# Learned estimates of DFT results for materials that may not exist

- Sc$_2$Pd$_2$Si$_3$ (No. 63), neutral missing palladium atom (V$_{Pd}$), palladium chemical potential at its upper limit: ML-r2SCAN defect formation enthalpy ΔH$_f$ 2.27 eV
- interface between TiN (001) and Pb-terminated PbTiO$_3$ (100): ML-r²SCAN+rVV10 (remark: this method failed a lab check) work of interfacial separation per unit area 0.75 J/m2
- Ir$_2$Pt$_2$Cu$_{15}$ (No. 166), neutral missing copper atom (V$_{Cu}$), copper chemical potential at its upper limit: ML-r2SCAN defect formation enthalpy ΔH$_f$ 1.07 eV
- cubic HfO$_2$ (111) with a cubic LiF (100) overlayer, coincidence cell 2: ML-r²SCAN+rVV10 with HSE06 band edges valence band offset E$_v$(film) − E$_v$(substrate) -2.68 eV
- Ta5VW2 (I4/mmm), (101) surface: ML-r2SCAN r2SCAN-calculated oxygen adsorption energy ΔE_O -2.90 eV
- Rb$_2$ZrSeS$_2$ (No. 63): ML-r²SCAN and r²SCAN+rVV10 low-frequency dielectric constant 10.7
- C$_{12}$H$_{23}$Al$_2$NGa (No. 2): ML-r²SCAN+rVV10 electron effective mass m* 5.0 m_0
- P-4m2 InGaSb2(100) [zincblende (110)] on Pnma GeSe(001): ML-r²SCAN+rVV10 with HSE06 band edges valence band offset E$_v$(film) − E$_v$(substrate) 0.33 eV